Machine-learning estimates, not calculations

estimated r2SCAN+rVV10 gives Fm-3m Al(100) on P63/mmc Nb2GaC(10-10) a work of separation of 2.01 J/m².
estimated r2SCAN+rVV10 predicts that Zn(10-10) (P6_3/mmc) on top of Ru(10-11) (P6_3/mmc) has a work of separation of 4.3 J/m².
estimated r2SCAN+rVV10 gives a film of Sc(0001) on Zr-terminated orthorhombic perovskite-structured SrZrO3(101) (remark: this method failed a lab check: a work of adhesion's change between two substrates) a work of separation of 1.95 J/m².
estimated r2SCAN+rVV10 predicts that CaCl2(010) (Pnnm) on top of YOF(01-12) (R-3m) has a work of separation of 0.45 J/m².
estimated r2SCAN+rVV10 predicts that P42/mnm MgF2(100) on P-31m BaSb2O6(11-20) has a work of separation of 0.85 J/m².
estimated r2SCAN+rVV10 gives a film of Pt(111) on B-terminated rhombohedral MoB2-structured MoB2(0001) (remark: this method has passed no lab check, and failed one on pairs that react) a work of separation of 3.52 J/m².
estimated r2SCAN+rVV10 predicts that HoMg(110) (Pm-3m) on top of Mg(10-10) (P6_3/mmc) has a work of separation of 1.65 J/m².
estimated r2SCAN+rVV10 gives Sr(0001) (P6_3/mmc) on top of ScNi2(111) (Fd-3m) a work of separation of 2.27 J/m².
estimated r2SCAN+rVV10 predicts that P4mm BaTiO3(110) on I-42d MgGeAs2(110) has a work of separation of 1.26 J/m².
estimated r2SCAN+rVV10 predicts that Nb(110) (Im-3m) on top of LaTe(100) (Fm-3m) has a work of separation of 1.88 J/m².
estimated r2SCAN+rVV10 gives Pm-3m CoAl(100) on Immm V3B4(110) a work of separation of 5.29 J/m².
estimated r2SCAN+rVV10 predicts that Pm-3n Nb3Sn(100) on C2/m TaSb2(001) has a work of separation of 3.41 J/m².